Machine-learning estimates, not calculations

* monoclinic HfO2 (space group P21/c), nearest-neighbor pair of an extra, interstitial H atom and substitutional Sn on the Hf sublattice: ML-estimated HSE06 binding energy for all-neutral constituents 1.13 eV
* 4H-SiC (space group P63mc), complex of a Te_C substitution and Ti on the Si site: estimated HSE06 binding energy associated with Te_C(0) + Ti_Si(0) → Te_C–Ti_Si(0) 1.15 eV
* wurtzite GaN (space group P63mc), nearest-neighbour configuration of one C atom in place of a host N atom and the C interstitial: ML-estimated HSE06 (remark: shallow levels aren't counted) ε(+1/0) referenced to the valence band edge 2.44 eV
* α-Al2O3 (space group R-3c), Nb substituting for Al adjacent to Li at an interstitial site: estimated HSE06 binding energy of the complex formed via Nb_Al(+2) + Li_i(+1) → Nb_Al–Li_i(+3) -0.71 eV
* monoclinic ZrO2, N on O's site next to S on O's site: surrogate HSE06 complex binding energy for total charge +1 1.78 eV
* Si2N2O (space group Cmc21), interstitial Cl next to interstitial H: ML-predicted HSE06 binding energy of the -2 complex 0.1 eV
* hexagonal La2O3, 1NN complex of an interstitial Mn atom with an extra F atom between lattice sites: ML-estimated HSE06 (remark: shallow levels aren't counted) thermodynamic +1/0 level above the valence band 2.88 eV
* α-quartz SiO2, F substituting for O directly beside Na on the Si sublattice: estimated HSE06 (remark: shallow levels aren't counted) 0/-1 thermodynamic level (from VBM) 2.33 eV
* cubic CdTe, nearest-neighbor pair of phosphorus substituting for tellurium and carbon replacing a cadmium atom: surrogate HSE06 equilibrium binding energy at the conduction band's bottom 0.4 eV
* bixbyite In2O3, +2 state of mobile interstitial Ge: ML-r2SCAN rate-limiting migration barrier 1.29 eV
* Ga2O3, -5 state of the Na_Ga-V_Ga pair, β-phase: ML-predicted r2SCAN migration barrier 1.96 eV
* wurtzite ZnO, vacancy of O next to interstitial Zn: surrogate HSE06 binding energy of the +4 complex -1.57 eV
* wurtzite AlN (space group P63mc), Cl on N's site next to Fe on Al's site: ML-estimated HSE06 (remark: shallow levels aren't counted) thermodynamic charge transition level (+1/0) from the valence band 5.13 eV